Ag2MgSiSe3S [Cm, #8], substitutional Al on the Si site
functional: ML-r2SCAN with HSE06 band edges
remark: further charges may be stable
(0/-1) charge transition level above the VBM: 0.2 eV

Cd5OS4 [I-4m2, #119], substitutional Li on the Cd site
functional: ML-HSE06
remark: further charges may be stable
(0/-1) charge transition level above the VBM: 0.6 eV

Ca3InFeGe3O12 [Ia-3d, #230], In-on-Ca antisite defect
functional: ML-r2SCAN with HSE06 band edges
remark: further charges may be stable
(0/-1) charge transition level above the VBM: 3.7 eV

Ba3W2O9 [P63/mmc], Mg on W's site
functional: ML-r2SCAN with HSE06 band edges
remark: further charges may be stable
(0/-1) charge transition level above the VBM: 1.5 eV